To the reader: each result here is what a machine-learned model estimates the named functional would give, not a calculation or measurement. Some random noise has been added.

The predicted relaxed separation work (lower of the values for leaving the impurity on the film or on the substrate) for an overlayer of RuAl(110) on orthorhombic perovskite-type YAlO3(100) with S at 0.33 monolayer coverage at the buried interface (remark: this method failed a lab check: a work of adhesion's change between two substrates), using ML-estimated r2SCAN+rVV10, is 0.7 J/m2.
If you need the bulk-to-interface segregation energy for ZrGe on Ge(001) with a single As atom replacing Ge at the interface (remark: an idealized interface), ML-estimated r2SCAN gives -1.42 eV.
For the relaxed work of separation of Ni(111) deposited over S at a dose of 7.0e14 cm^-2 on LaOBr(001) (matlockite structure) (remark: this method failed a lab check: a work of adhesion's change between two substrates), ML-estimated r2SCAN+rVV10 yields 0.34 J/m2.
Method: ML-estimated r2SCAN; property: segregation energy (minimum dopant energy over interface sites minus its energy within the semiconductor); structure: Mn at an interstitial site at the plane of contact between La5Si3 (relaxed from COD 1531377) and Si(001) (remark: an idealized interface); value: -1.7 eV.
Checked the ML-estimated r2SCAN work of separation after relaxation for a layer of Cr(110) on a substrate of Si2N2O(010) (sinoite structure) with 8.1e14 atoms/cm² of H sandwiched between them (remark: not checked against measurements) and got 2.2 J/m².
The work of separation (relaxed, with the impurity staying on whichever surface gives the lower energy) that ML-estimated r2SCAN+rVV10 assigns to a film of Ir(111) on B-ended VB2(0001) (aluminium diboride structure) with Cl at a dose of 1.1e15 cm^-2 at the interface (remark: this method has passed no lab check, and failed one on pairs that react) is 1.2 J/m².
In this work, the pair binding energy (energy of the isolated neutral defects minus that of the neutral pair) for the first-neighbour pair formed by Ca occupying one Ge site and an extra Hf atom between lattice sites in SiGe, ordered as zinc blende (the real alloy is random) at the ML-estimated HSE06 level is about 2.42 eV.
Based on ML-estimated HSE06, the pair binding strength (energy by which the neutral pair lies below its separate neutral constituents) for crystalline InGaZnO4, with Ga and Zn ordered in rows containing one Na atom in place of a host Zn atom and the V_In defect as nearest neighbours is estimated at -0.4 eV.
The ML-estimated r2SCAN prediction for the interface segregation energy of CoSi2 (fluorite type) on Si(111) with one Co atom in an interstitial position at the interface (remark: an idealized interface) is about -2.1 eV.
Next is CuAu(101) on C54-type TiSi2(111) with an amount of C equivalent to 0.20 ML trapped beneath the film (remark: not checked against measurements), where ML-estimated r2SCAN puts the film-substrate work of separation (including relaxation, with the impurity remaining on the surface where it is more stable) at 1.65 J/m².
Note on the Nb(110)/MgO(001) (rock salt structure) boundary decorated with H at 0.44 monolayer coverage (remark: not checked against measurements): relaxed separation energy per unit area with ML-estimated r2SCAN is 0.3 J/m2.
The relaxed separation energy per unit area for the interface between Ru(0001) and B-ended aluminium diboride-type ZrB2(0001) containing Ti at an areal density of 7.7 nm^-2 (remark: this method has passed no lab check, and failed one on pairs that react), according to ML-estimated r2SCAN+rVV10, is about 5.2 J/m².
If ML-estimated r2SCAN+rVV10 is used for the Au(111)-on-RuO2(110) (rutile structure) interface carrying 0.40 ML of H (remark: this method has passed no lab check, and failed one on pairs that react), the resulting interfacial work of separation is about 1.0 J/m².
